Compound	Space group	Functional	Inverse volume compressibility [GPa]
O2 P1 Ti3	P6_3/mmc	ML-DFT (r2SCAN)	178
Li2PbCdBr6	R3	ML-r2SCAN+rVV10	26
Bi4 Co3 Pd2 Ti3 V7	Pm	ML-DFT (r2SCAN)	105
Cd3 Se1 Te2	Cm	ML-r2SCAN+rVV10	46
Ag2 Br1 H7 O8 S1 Se7	P-1	ML-r2SCAN+rVV10	18
Ca2 La3 Sm2	C2/m	ML-DFT (r2SCAN)	22
Hf1 In1 O4	P2_1/c	ML-DFT (r2SCAN)	179
Ca1 Mg1 Ni1	Cmcm	ML-DFT (r2SCAN)	42
Y4Fe3Ir2Pt27	Fmmm	ML-DFT (r2SCAN)	220
BaSrIn2	Fm-3m	ML-DFT (r2SCAN)	27
Co18 Mg2 P40 Y3	Im-3	ML-DFT (r2SCAN)	158
Ir5Ge	Cmmm	ML-DFT (r2SCAN)	315
C2 O4 Rb2	P2_1/c	ML-DFT (r2SCAN)	24
Be12 C9 Hf2 Ti1	R-3m	ML-DFT (r2SCAN)	219
Ba2NpMoO6	C2/m	ML-r2SCAN+U	135
F6 Hf1 Ni1	P-31c	ML-r2SCAN+U	33
Au2 Pd2 Pt4 Ta1 Ti23	P4/mmm	ML-DFT (r2SCAN)	153
CaLa8Rh4	C2/m	ML-DFT (r2SCAN)	27
Cu1 Ir3	P6_3/mmc	ML-DFT (r2SCAN)	304
HfScGeC	P-3m1	ML-DFT (r2SCAN)	134
Ca2 H1 Li1 S9 Si3	P-1	ML-DFT (r2SCAN)	30
As2 Pd1 Y6	P-62m	ML-r2SCAN+rVV10	72
Fe2 Li3 Sb18 W1 Zr6	C2/m	ML-DFT (r2SCAN)	73
PtAg3	R-3m	ML-DFT (r2SCAN)	139